Machine-learning estimates, not calculations

Calculations on La in place of one Hf atom paired with Y substituting for Hf in hafnon (HfSiO4) with ML-HSE06 (remark: shallow levels aren't counted) yield a location of ε(+1/0) above the valence band edge of 0.1 eV.